Rough figures, taken from calculations and perturbed at random

Calculations on a complex of the Mg_Zr substitutional defect and Cl on the O sublattice at nearest-neighbour separation in baddeleyite (ZrO2) with approximate HSE06 (remark: the host may rearrange around Cl_O–Mg_Zr(+1)) yield a CBM-referenced depth of ε(+3/+1) of 4.13 eV. Calculations on Mg at an Al site next to a V_La vacancy in rhombohedral LaAlO3 with approximate HSE06 (remark: the host may rearrange around Mg_Al–v_La(+1); a lower state of Mg_Al–v_La(+1) may be missing; the host may rearrange around Mg_Al–v_La(0)) yield a distance of the +1/0 level below the conduction band of 5 eV. With approximate HSE06, we obtain for a vacancy left by a missing O atom with Si substituting for Hf as its nearest neighbour in HfO2 (Pca21) a distance of the -2/-3 level below the conduction band of 0.58 eV. Calculations on magnesium replacing a zinc atom next to nitrogen substituting for oxygen in crystalline InGaZnO4, with Ga and Zn ordered in rows with approximate HSE06 (remark: Mg_Zn–N_O(+5) has rearranged away from the named sites; Mg_Zn–N_O(+5) may not be converged; Mg_Zn–N_O(+4) has rearranged away from the named sites; Mg_Zn–N_O(+4) may not be converged) yield a charge transition level (+5/+4) below the conduction band minimum of 3.19 eV. With approximate HSE06, we obtain for magnesium at a silicon site paired with magnesium substituting for silicon in quartz (SiO2) (P3221) (remark: Mg_Si–Mg_Si(-3) may not be converged; Mg_Si–Mg_Si(-4) may not be converged; Mg_Si–Mg_Si can rearrange into a lower defect) a -3/-4 thermodynamic level below the CBM of 2.2 eV.